Estimates, from a fitted model

# ML-estimated linear thermal expansion coefficient [10⁻⁶ K⁻¹]; ML-estimated fusion temperature [K]; ML-estimated highest phonon frequency [cm-1]
Ga$_2$Nb (P6/mmm) = 11 1590 284
LuHOs3O8 = 5.5 1616 1152
Pt$_{0.9118}$P$_{0.0582}$S$_2$ = 11 1221 407
Al$_{13}$Sc = 18 1016 344
Zr0.07Sc0.93Al3 = 15 1672 333
CaAs2O8 = 14 870 985
Mo0.99Ta0.01 = 5.2 2860 259
Cu$_2$Na$_2$O$_6$W = 13 1280 862